Machine-learning estimates, not calculations

Formula  Case  Theory  Result
wurtzite GaN  Sn_Ga-N_i complex  ML-predicted HSE06  binding energy (positive if they attract) (Sn_Ga(+1) + N_i(0) → Sn_Ga–N_i(+1)) -0.13 eV
fluorite CaF2  I in place of one F atom paired with O at a F site  ML-predicted HSE06  E_B (neutral) 1.1 eV